Throughout this document, values are a machine-learned model's estimates of what the named functional would produce, not calculations or measurements. Some random noise has been added.

The ML-predicted HSE06 prediction for the binding energy (positive if they attract) (between neutral defects) of a complex of interstitial Sc and a Nb-for-Al substitution (Scᵢ–Nb_Al) in 2H-aluminium nitride is -0.1 eV.
The binding energy (positive if they attract) (between neutral defects) obtained with ML-predicted HSE06 for the (Co_i–B_N) defect complex in sinoite (Si2N2O) is about 4.9 eV.
Density functional theory with ML-predicted HSE06 puts the pairing energy for neutral pair from neutral constituents (positive if bound) for a complex of a vacant indium site and gallium-site iron (Va$_\text{In}$–Fe$_\text{Ga}$) in CuAu-I ordered In$_{0.5}$Ga$_{0.5}$As (P$\bar{4}$m2, atomically ordered alloy) at about 0.2 eV.
Entry for an Au–Fe defect pair (Auᵢ–Feᵢ) in zircon-type HfSiO₄: ML-predicted HSE06 association energy (isolated defects minus complex) for neutral pair from neutral constituents = 2.4 eV.
The binding energy (> 0 is attractive) for neutral defects obtained with ML-predicted HSE06 for Ge on B's site next to interstitial Al in h-BN (P63/mmc) is 4.83 eV.
In the case of interstitial Cl next to interstitial vanadium in alpha-quartz GeO2 (P3121), the binding energy E$_{b}$ (energy cost of separating the pair) for neutral pair from neutral constituents from ML-predicted HSE06 is 4.2 eV.
The ML-predicted HSE06 pairing energy (neutral defects, > 0 is attractive) for the complex formed by As on the O site and Ru on the In site (AsO–RuIn) in bixbyite indium sesquioxide (Ia-3, no. 206) is about 0.5 eV.
The ML-predicted HSE06 result for the pair binding energy (neutral defects, positive = bound) of Ga on Sn's site next to interstitial N in rutile SnO2 (P42/mnm) is 1.5 eV.
Applied to a pair made of an oxygen-site vacancy and gold in an interstitial position (V$_{\mathrm{O}}$–Au$_{\mathrm{i}}$) in rutile tin dioxide, ML-predicted HSE06 gives the binding energy (positive if they attract) (between neutral defects) as 3.6 eV.
With ML-predicted HSE06, the binding energy (positive if they attract) (between neutral defects) for P_Al-Ti_Al in B3 aluminum arsenide is 1.0 eV.
For As on O's site next to interstitial Co in MgO (Fm-3m), ML-predicted HSE06 gives the binding energy (positive if they attract) (between neutral defects) as 5.61 eV.
Checked the ML-predicted HSE06 E<sub>b</sub> (energy released on pairing) for neutral defects for a nearest-neighbor V<sub>La</sub>–Hf<sub>La</sub> pair in A-lanthanum oxide and got about 3.6 eV.
For the pairing energy (neutral defects, energy released on pairing) of a hydrogen–zirconium defect pair (H_{i}–Zr_{Zn}) in ZnTe, ML-predicted HSE06 yields 2.2 eV.
The ML-predicted HSE06 functional places the pair binding energy (neutral pair from neutral constituents, > 0 is attractive) for the C-As pair (C_i–As_F) in fluorite calcium difluoride at 4.2 eV.
In ML-predicted HSE06, the binding energy (positive if they attract) (between neutral defects) associated with a pair made of a silver-for-gallium substitution and a lithium-for-gallium substitution (AgGa–LiGa) in GaP is 0.20 eV.
The ML-predicted HSE06 data give the binding energy (positive if they attract) (between neutral defects) for the C-Cr pair (C<sub>O</sub>–Cr<sub>i</sub>) in rutile GeO<sub>2</sub> (#136) as 4.9 eV.
